Estimates, from a fitted model

For each compound: ML-estimated compression modulus [GPa]; ML-estimated modulus of rigidity [GPa]; ML-estimated Debye temperature [kelvins]; ML-estimated fusion temperature [K]; ML-estimated formation enthalpy [eV/atom]
MoV3 is 189 44.8 360 2085 -0.08
Hg3SrTe4 is 34.1 14.0 140 944 -0.57
Bi2K3P5O17 is 42.2 27.3 340 1139 -2.28
Bi2YClS4 (space group P4/mmm, No. 123) is 48.4 25.7 230 1226 -1.12
K8ZrN2Cl6 is 20.7 11.3 230 921 -1.70
SrHg2Sb2 (space group P-3m1, No. 164) is 42.0 15.1 150 879 -0.43
RbS2Te6 is 17.6 10.3 140 683 -0.23
Y2Se3 is 55 25.8 250 1883 -2.14
GaInNd is 64 42.7 260 1516 -0.66
Mn3Cr6P2Pd9 is 145 58 290 1431 -0.35
Pt3ZnHoSm is 133 53 250 1877 -1.03
Ga(BO2)3 is 106 72 680 1149 -2.58
Ta4CoS8 is 89 58 300 1664 -1.15
Ga12Yb is 64 28.2 260 631 -0.20
Sb3Pt is 111 47.3 240 1195 -0.41
RhN2 (rhodium dinitride) is 306 187 690 1531 0.20
Ga2Si2PbO8 (space group C2/c, No. 15) is 74 34.3 370 1458 -2.50
As0.75P0.25Cl3 is 8.3 4.82 150 274 -0.77
HfW is 181 74 270 2950 -0.06
SbTe is 38.0 18.3 170 846 -0.12
K0.2Ag0.8F is 51 11.3 190 746 -1.46
Ba0.42Ni4Sb10.91Sn1.09 (space group Im-3, No. 204) is 83 42.7 260 1042 -0.23
Zr0.04Ta0.96N0.927 is 327 182 440 2932 -1.20
RbFe4Sb12 is 83 48.0 280 1080 -0.13
Rb2CeP2O8 is 47.3 24.9 330 1286 -2.91
CoErS3 is 86 44.9 320 1485 -1.39
CoFeN is 185 83 460 1365 -0.13
Ni2Hf4N is 183 82 270 1916 -0.88
Ba0.85Sr0.15Pt2S3 is 66 15.2 170 1445 -1.07
CuRbF4 is 30.8 15.2 250 729 -2.18
Cr2PbO4 is 135 51 350 1845 -2.00
SrN4O4 is 30.6 12.1 280 743 -0.76